Estimates, from a fitted model

For each compound: ML-estimated room-temperature thermal conductivity [W/(m K)]; ML-estimated volume per atom [Å³]; ML-estimated formation enthalpy [eV/atom]; ML-estimated shear modulus [GPa]; ML-estimated bulk modulus [gigapascals]
FeI5, 0.86 39.9 -0.16 6.1 9.8
Mo2LuKCO10, 2.21 14.46 -2.32 22.1 50
ZnTiSc2O6, 3.77 10.87 -3.28 78 171
CoTa1.75Nb0.25O6, 2.75 11.38 -2.68 87 204
BiZnSeO, 1.20 19.41 -0.94 27.2 68
LiY0.27Lu0.73F4, 3.83 11.68 -4.03 35.6 85
Ni0.05Mg0.95O (R-3m), 19.5 9.27 -3.00 128 163
Pb2Rb12Cs5N3F12, 0.444 26.7 -1.95 9.4 21.2